Estimated by a model fitted to DFT

Q: What does ML-predicted HSE06 give for a complex of Be substituting for Zr and Sr at a Hf site in HfZrO4 (Pc) (an ordered alloy) (remark: shallow levels aren't counted)?
A: The thermodynamic charge transition level (-2/-4) from the valence band is 2.12 eV.

Q: What does surrogate HSE06 give for a vanadium interstitial neighboring a native Y interstitial in cubic Y₂O₃ (Ia-3) (remark: shallow levels aren't counted)?
A: The charge-state transition level (5+/4+) referenced to the VBM is 2.55 eV.

Task: estimate the ML-predicted HSE06 result for Hf on Mo's site next to interstitial C in 2H-MoS2 (remark: shallow levels aren't counted).
Answer: transition level above valence band (0/-1) 1.19 eV

Task: estimate the ML-predicted HSE06 result for substitutional Ga on the Si site directly beside the Lu-on-Si substitution in β-Si3N4 (remark: shallow levels aren't counted).
Answer: energy of the 0/-1 transition above the valence band top 0.84 eV

Q: What does ML-HSE06 give for Y on Zr's site next to interstitial Cl in monoclinic ZrO2 (P21/c) (remark: shallow levels aren't counted)?
A: The 0/-1 level, VBM-referenced is 2.58 eV.

Q: What does ML-HSE06 give for interstitial C next to interstitial K in α-quartz SiO2 (remark: shallow levels aren't counted)?
A: The E(+1/0) − E_VBM is 4.17 eV.

Task: estimate the estimated HSE06 result for a complex of a C_B substitution and La substituting for B in h-BN (P63/mmc) (remark: shallow levels aren't counted).
Answer: 0/-1 level relative to the VBM 4.81 eV

Q: What does ML-HSE06 give for the As_N-Na_i complex in wurtzite GaN (remark: shallow levels aren't counted)?
A: The (+2/+1) level measured from the valence band maximum is 0.02 eV.

Task: estimate the estimated HSE06 result for the Nb_Ca-Se_F pair in fluorite CaF2 (remark: shallow levels aren't counted).
Answer: thermodynamic 0/-1 level above the valence band 7.77 eV

Q: What does surrogate HSE06 give for a nearest-neighbor pair of a Ta atom occupying a Hf site and Lu replacing a Hf atom in ferroelectric orthorhombic HfO2 (remark: shallow levels aren't counted)?
A: The thermodynamic charge transition level (-2/-3) from the valence band is 5.38 eV.

Q: What does ML-predicted HSE06 give for Cu on Al's site next to K on Al's site in theta-Al2O3 (C2/m) (remark: shallow levels aren't counted)?
A: The thermodynamic charge transition level (-2/-3) from the valence band is 2.7 eV.

Task: estimate the ML-HSE06 result for the Bi_C-Cl_i complex in diamond (remark: shallow levels aren't counted).
Answer: position of the -1/-2 level above the VBM 5.1 eV

Task: estimate the estimated HSE06 result for the nearest-neighbour pair of the O monovacancy and Nb on the Sc sublattice in bixbyite Sc2O3 (remark: shallow levels aren't counted).
Answer: thermodynamic +1/0 level above the valence band 4.23 eV

Task: estimate the ML-HSE06 result for the Fe_Ga-Sc_Ga complex in zinc-blende GaSb (remark: shallow levels aren't counted).
Answer: E(0/-1) − E_VBM 0.02 eV

Task: estimate the ML-estimated HSE06 result for a nearest-neighbor pair of a vacancy on the Si site and Sc substituting for C in beta-SiC (remark: shallow levels aren't counted).
Answer: transition level above valence band (0/-1) 1.4 eV

Task: estimate the ML-predicted HSE06 result for Be on the Al sublattice immediately neighbouring a single Na atom replacing Al in zinc-blende AlAs (remark: shallow levels aren't counted).
Answer: E(-1/-2) − E_VBM 0.78 eV